Calculated results with some random noise added

According to approximate HSE06, the Hf vacancy next to a Zr dopant on a Hf site in monoclinic hafnium dioxide (remark: the host may rearrange around Zr_Hf–v_Hf(-1); the host may rearrange around v_Hf(-1)) has a pair binding energy ((Zr_Hf-V_Hf)[-] formed from Zr_Hf[0] + V_Hf[-], energy released on pairing) of -0.24 eV. At the approximate HSE06 level, an O dopant on a N site next to a Fe dopant on a Ga site in wurtzite gallium(III) nitride (P63mc, hexagonal) shows a pair binding energy ((Fe_Ga-O_N)[+] formed from Fe_Ga[0] + O_N[+], energy released on pairing) of -0.04 eV.